tetragonal MgTe₃ (P4̄2₁m) by ML-HSE06 => predicted band gap 1.41 eV
LaCuO₂(011̄2) with a KNdS₂(0001) overlayer, lattice match 2 by ML-r2SCAN+rVV10 with HSE06 band edges (remark: 4f levels left out) => valence offset (film less substrate) 1.81 eV
triclinic H₂K₃NO₃Ti (P1) by ML-r²SCAN (remark: without LO-TO splitting) => highest zone-center phonon frequency 3380 cm-1
tetragonal NTi₂VZn (P4/mmm) by ML-r²SCAN => mean linear thermal expansion at 300 K 6.9 ppm/K